Estimates for ideal, clean interfaces

When P-3m1 TiTe2(0001) on I-42d MgGeP2(110) is calculated with estimated r2SCAN+rVV10 (remark: this method failed a lab check: work of separation), the work of separation is 0.26 J m-2.
When rock-salt NdTe(100) deposited on tetragonal NbP(103) is calculated with estimated r2SCAN+rVV10, the work of separation is 1.5 J m-2.
We ran estimated r2SCAN+rVV10 on R-3c Ni3C(11-23) on P63/mmc Mg(10-11) and found that its work of separation is 3.03 J m-2.
We ran estimated r2SCAN+rVV10 on bcc V(110) deposited on hexagonal InGaO3(10-12) (remark: this method failed a lab check: work of separation) and found that its work of separation is 4.35 J m-2.
When cubic CdS(110) deposited on tetragonal AgGaSe2(103) is calculated with estimated r2SCAN+rVV10, the work of separation is 0.53 J m-2.
When tetragonal Ca4Sb2O(001) deposited on trigonal CaSb2O6(10-12) is calculated with estimated r2SCAN+rVV10, the work of separation is 1.25 J m-2.
When tetragonal Ta2Si(101) deposited on hexagonal TiB2(10-12) is calculated with estimated r2SCAN+rVV10, the work of separation is 4.25 J m-2.
When trigonal Ti6O(0001) deposited on tetragonal ZrO2(001) is calculated with estimated r2SCAN+rVV10 (remark: this method failed a lab check: work of separation), the work of separation is 3.32 J m-2.
We ran estimated r2SCAN+rVV10 on WC-type MoP(0001) deposited on bcc Ta(100) and found that its work of separation is 5.08 J m-2.
We ran estimated r2SCAN+rVV10 on monoclinic TaON(100) deposited on ferroelectric orthorhombic HfO2(100) and found that its work of separation is 3.11 J m-2.
When cubic LaH2(111) deposited on cubic ZrB12(111) is calculated with estimated r2SCAN+rVV10, the work of separation is 3.51 J m-2.
When fcc Cu(111) deposited on β-WP2(010) is calculated with estimated r2SCAN+rVV10, the work of separation is 2.09 J m-2.
We ran estimated r2SCAN+rVV10 on cubic NiMnSb(111) deposited on cubic TaIr3(111) and found that its work of separation is 4.03 J m-2.
When Im-3m W(111) on P212121 BaSiO3(001) is calculated with estimated r2SCAN+rVV10 (remark: this method failed a lab check: work of separation), the work of separation is 1.17 J m-2.
We ran estimated r2SCAN+rVV10 on tetragonal Pt3Ge(101) deposited on monoclinic HgCdO2(100) (remark: this method failed a lab check: work of separation) and found that its work of separation is 1.33 J m-2.
We ran estimated r2SCAN+rVV10 on Pt3Sn(111) on Ta-ended TaB2(0001) (aluminium diboride structure) (remark: this method has passed no lab check, and failed one on pairs that react) and found that its work of separation is 4.72 J m-2.
When fcc Ag(110) deposited on monoclinic MgWO4(110) is calculated with estimated r2SCAN+rVV10 (remark: this method failed a lab check: work of separation), the work of separation is 0.56 J m-2.
We ran estimated r2SCAN+rVV10 on I-42m Cu2CdGeTe4(110) on F-43m NbRuSb(110) and found that its work of separation is 1.6 J m-2.
When hexagonal WN(10-10) deposited on hexagonal SrCuAs(10-10) is calculated with estimated r2SCAN+rVV10 (remark: this method failed a lab check: work of separation), the work of separation is 1.02 J m-2.
We ran estimated r2SCAN+rVV10 on NaCl-type ThGe(100) deposited on tetragonal TiAl(110) and found that its work of separation is 2.18 J m-2.
We ran estimated r2SCAN+rVV10 on tetragonal FeNi(101) deposited on pyrite-type PdAs2(110) and found that its work of separation is 2.47 J m-2.
We ran estimated r2SCAN+rVV10 on rhombohedral Ti2O3(0001) deposited on cubic PbSe(111) (remark: this method failed a lab check: work of separation) and found that its work of separation is 1.44 J m-2.
We ran estimated r2SCAN+rVV10 on ReB2(10−10) with a Ti(0001) overlayer (remark: this method has passed no lab check, and failed one on pairs that react) and found that its work of separation is 5.96 J m-2.
We ran estimated r2SCAN+rVV10 on rhombohedral GaF3(01-12) deposited on pyroxene-type BiGaO3(010) and found that its work of separation is 0.38 J m-2.